Machine-learning estimates, not calculations

formula	method	remark	work of separation [J/m²]
Pnma Cr3C(010) on I-42m Cu2ZnGeSe4(101)	ML-r2SCAN+rVV10	this method failed a lab check: work of separation	3.6
tetragonal CuGaSe2(101) covered by orthorhombic CoGe2(110)	ML-r2SCAN+rVV10	this method failed a lab check: work of separation	1.4
Pm-3m TaIr3(100) on Fd-3m MgIn2S4(100)	ML-r2SCAN+rVV10	this method failed a lab check: work of separation	2.5
P4/mmm MnPt(110) on Im-3m Ir3Ge7(110)	ML-r2SCAN+rVV10	-	2.8